Machine-learning estimates for materials that may not exist.

an ML model of a learned potential gives non-crystalline Te-As-Si-Ga (41 at.% As, 12 at.% Si and 3 at.% Ga, balance Te) a mass per unit volume of 4.84 g/cm^3.
an ML model of a learned potential predicts that non-crystalline Se-Sb-Si-Te (15 at.% Sb, 11 at.% Si and 5 at.% Te, balance Se) has a mass per unit volume of 4.34 g/cm^3.
an ML model of a learned potential predicts that non-crystalline Se-Te-Sb-Ge (23 at.% Te, 22 at.% Sb and 20 at.% Ge, balance Se) has a mass per unit volume of 5.15 g/cm^3.
an ML model of a learned potential gives amorphous Si47Ta30Sc23 oxide a mass per unit volume of 4.15 g/cm^3.
an ML model of a learned potential predicts that non-crystalline GaLaON (25.1 at.% Ga, 16.7 at.% La, 48.8 at.% O and 9.3 at.% N) has a mass per unit volume of 5.22 g/cm^3.
an ML model of a learned potential gives non-crystalline SiAlON (21.4 at.% Si, 18.3 at.% Al, 40.4 at.% O and 19.9 at.% N) a mass per unit volume of 2.77 g/cm^3.
an ML model of a learned potential gives amorphous Sb7As7Si6S62Se18 a mass per unit volume of 2.85 g/cm^3.
an ML model of a learned potential gives non-crystalline aluminum magnesium tantalum oxide (Al0.65Mg0.23Ta0.12O1.505) a mass per unit volume of 3.85 g/cm^3.
an ML model of a learned potential gives non-crystalline aluminum lanthanum strontium oxide (Al0.54La0.3Sr0.16O1.42) a mass per unit volume of 4.32 g/cm^3.
an ML model of a learned potential gives non-crystalline Te-As-Sb (26 at.% As and 10 at.% Sb, balance Te) a mass per unit volume of 5.69 g/cm^3.
an ML model of a learned potential gives non-crystalline Se-As (41 at.% As, balance Se) a mass per unit volume of 4.24 g/cm^3.
an ML model of a learned potential gives non-crystalline silicon aluminum strontium oxide (Si0.49Al0.33Sr0.18O1.655) a mass per unit volume of 2.83 g/cm^3.
an ML model of a learned potential predicts that non-crystalline SiScTaON (17.5 at.% Si, 15.6 at.% Sc, 5 at.% Ta, 43.9 at.% O and 18 at.% N) has a mass per unit volume of 3.99 g/cm^3.
an ML model of a learned potential gives amorphous Sb24Si19Se57 a mass per unit volume of 4.12 g/cm^3.
an ML model of a learned potential predicts that non-crystalline scandium aluminum tantalum silicon oxide (Sc0.48Al0.3Ta0.18Si0.04O1.7) has a mass per unit volume of 4.56 g/cm^3.
an ML model of a learned potential gives non-crystalline silicon lanthanum scandium oxide (Si0.51La0.25Sc0.24O1.755) a mass per unit volume of 3.79 g/cm^3.
an ML model of a learned potential gives non-crystalline Se-Si-S-Sb (25 at.% Si, 20 at.% S and 7 at.% Sb, balance Se) a mass per unit volume of 3.04 g/cm^3.
an ML model of a learned potential predicts that amorphous As69Ta31 oxide has a mass per unit volume of 4.69 g/cm^3.
an ML model of a learned potential predicts that amorphous Si37Ti34Al29 oxide has a mass per unit volume of 2.89 g/cm^3.
an ML model of a learned potential gives non-crystalline Se-Sb-Ge-Si (25 at.% Sb, 12 at.% Ge and 4 at.% Si, balance Se) a mass per unit volume of 4.68 g/cm^3.
an ML model of a learned potential predicts that non-crystalline Si-Sc-O (cation ratio Si:Sc = 84:16) has a mass per unit volume of 2.34 g/cm^3.
an ML model of a learned potential gives amorphous Si51Sr35Al14 oxide a mass per unit volume of 3.22 g/cm^3.
an ML model of a learned potential predicts that non-crystalline silicon lanthanum yttrium oxide (Si0.47La0.32Y0.21O1.735) has a mass per unit volume of 4.41 g/cm^3.
an ML model of a learned potential gives non-crystalline S-Se-Si-Ge (25 at.% Se, 22 at.% Si and 10 at.% Ge, balance S) a mass per unit volume of 2.35 g/cm^3.
an ML model of a learned potential predicts that non-crystalline lanthanum silicon aluminum oxide (La0.43Si0.41Al0.16O1.705) has a mass per unit volume of 4.34 g/cm^3.
an ML model of a learned potential gives non-crystalline S-Si-Se-Ge-As (26 at.% Si, 21 at.% Se, 18 at.% Ge and 5 at.% As, balance S) a mass per unit volume of 2.90 g/cm^3.
an ML model of a learned potential gives amorphous Si39Mg35La14Al12 oxide a mass per unit volume of 3.34 g/cm^3.
an ML model of a learned potential predicts that non-crystalline S-Sb (36 at.% Sb, balance S) has a mass per unit volume of 3.93 g/cm^3.
an ML model of a learned potential predicts that amorphous Si63Mg22Al15 oxide has a mass per unit volume of 2.42 g/cm^3.
an ML model of a learned potential predicts that amorphous Si14As7Te79 has a mass per unit volume of 5.11 g/cm^3.
an ML model of a learned potential predicts that amorphous Al44Si38La18 oxide has a mass per unit volume of 3.34 g/cm^3.
an ML model of a learned potential gives non-crystalline S-Ge-Sb (27 at.% Ge and 23 at.% Sb, balance S) a mass per unit volume of 3.88 g/cm^3.